Properties predicted by machine learning for known or invented materials

When PtO₂ (010) (Pnnm) deposited on CuAlTe₂ (001) (I-42d) is calculated with ML-r2SCAN+rVV10 (remark: this method failed a lab check), the work of separation W_sep is 2.55 J m⁻².
We ran ML-r2SCAN+rVV10 on LaMg₃ (110) (Fm-3m) deposited on Au (111) (Fm-3m), lattice match 4 (remark: this method failed a lab check) and found that its work of separation W_sep is 2.74 J m⁻².
We ran ML-r2SCAN+rVV10 on RbBr (100) (Fm-3m) deposited on TmN (100) (Fm-3m) (remark: this method failed a lab check) and found that its work of separation W_sep is 0.32 J m⁻².
We ran ML-r2SCAN+rVV10 on I-42d AgInS2(110) on I-42m Cu2CdSnTe4(101) (remark: this method failed a lab check) and found that its work of separation W_sep is 0.67 J m⁻².